Values estimated by a neural network for possibly hypothetical materials.

When a substitutional Ra impurity at the Ba site (Ra_Ba) in Ba2LaO6Ta (P2_1/c, #14) is calculated with ML-r2SCAN with HSE06 band edges (remark: further charges may be stable), the transition level above valence band (0/-1) is 4.89 eV.